- Rb2TiTe3 (Cmcm): ML-r²SCAN+rVV10 c-axis hole effective mass 0.244 m0
- Ta2C (01−11) (anti-CdI2 type) with a K (110) overlayer: ML-r²SCAN+rVV10 (remark: this method failed a lab check) metal–substrate work of adhesion Wa (not exceeding 2σ_metal) 0.264 J/m2